Si(110)/BaMg2Bi2(0001) interface, coincidence cell 2 by ML-r²SCAN+rVV10 → shortest interfacial contact distance 2.57 Å
P4/mmm BaNb4O6(001) on C2/m Ga2O3(100) by ML-r²SCAN+rVV10 → shortest interfacial contact distance 2.13 Å